Surrogate-model predictions

When Re(0001) on BaSO4(100) (baryte structure) is calculated with ML-r2SCAN+rVV10 (remark: this method failed a lab check: a work of adhesion's change between two substrates), the ideal work of separation (W_sep) is 0.67 J/m^2.
We ran ML-r2SCAN+rVV10 on the P21/m ZrS3(001)/Pm-3m RbAu(110) interface and found that its separation work is 0.45 J/m^2.
When the Fd-3m LaMg2(100)/Pm-3m TaIr3(100) interface is calculated with ML-r2SCAN+rVV10, the separation work is 3.83 J/m^2.
We ran ML-r2SCAN+rVV10 on the Im-3m Ta(100)/P6/mmm YB2(10-11) interface and found that its separation work is 3.51 J/m^2.
We ran ML-r2SCAN+rVV10 on the R-3m Y2C(10-14)/Fd-3m ZrW2(110) interface and found that its separation work is 3.13 J/m^2.
We ran ML-r2SCAN+rVV10 on Sc(0001)/Sc-terminated ScB2(0001) (aluminium diboride type) (remark: this method has passed no lab check, and failed one on pairs that react) and found that its ideal work of separation (W_sep) is 2.77 J/m^2.
We ran ML-r2SCAN+rVV10 on the P63/mmc V2AlC(0001)/P4/mmm PdHg(101) interface and found that its separation work is 3.62 J/m^2.
We ran ML-r2SCAN+rVV10 on the P6/mmm YSi2(10-11)/Pnnm InS(010) interface (remark: this method failed a lab check: work of separation) and found that its separation work is 1 J/m^2.
When the I41md NbP(101)/P4/mmm PdHg(101) interface is calculated with ML-r2SCAN+rVV10, the separation work is 2.31 J/m^2.
We ran ML-r2SCAN+rVV10 on the Fd-3m YNi2(100)/I41/amd YSi2(001) interface and found that its separation work is 3.41 J/m^2.
We ran ML-r2SCAN+rVV10 on C2/c GdNbO4(010) on P-3m1 Ge2Sb2Te5(0001) and found that its separation work is 0.27 J/m^2.
We ran ML-r2SCAN+rVV10 on the Pm-3m HoHg(100)/Fm-3m Rh(111) interface and found that its separation work is 4.38 J/m^2.
We ran ML-r2SCAN+rVV10 on Pm-3m TmAu(110) on Fm-3m Ca(110) and found that its separation work is 1.56 J/m^2.
When the Fm-3m ThO2(111)/R-3m RbLuSe2(11-20) interface is calculated with ML-r2SCAN+rVV10, the separation work is 0.79 J/m^2.
We ran ML-r2SCAN+rVV10 on the P42/mmc PtS(112)/Cmc21 Zn2PN3(100) interface and found that its separation work is 0.96 J/m^2.
We ran ML-r2SCAN+rVV10 on Cmcm TiSi2(021) on Pnma GdScO3(100) (remark: this method failed a lab check: work of separation) and found that its separation work is 1.4 J/m^2.
When the Pnma Cr3C(011)/I41md NbAs(103) interface is calculated with ML-r2SCAN+rVV10, the separation work is 3.58 J/m^2.
We ran ML-r2SCAN+rVV10 on K(110)/NbSi2(11−21) (C40 type) (remark: this method has passed no lab check, and failed one on pairs that react) and found that its ideal work of separation (W_sep) is 1.01 J/m^2.
When the P63/mmc Zr(0001)/Im-3m Li(110) interface is calculated with ML-r2SCAN+rVV10, the separation work is 1.84 J/m^2.
When the P4/nmm LaOF(100)/Pnnm RuSb2(010) interface is calculated with ML-r2SCAN+rVV10, the separation work is 0.67 J/m^2.
We ran ML-r2SCAN+rVV10 on I-4 ZnGa2Te4(100) on Fdd2 Ba3P4(110) and found that its separation work is 0.83 J/m^2.
We ran ML-r2SCAN+rVV10 on the P-3m1 SiTe2(10-10)/I4/mcm Co2B(101) interface and found that its separation work is 2.47 J/m^2.
When the Fm-3m Al(111)/P21/c Ba2TiO4(001) interface is calculated with ML-r2SCAN+rVV10 (remark: this method failed a lab check: work of separation), the separation work is 0.82 J/m^2.
We ran ML-r2SCAN+rVV10 on the Pm-3m AuZn(100)/P42/mnm SnO2(100) interface (remark: this method failed a lab check: work of separation) and found that its separation work is 1.81 J/m^2.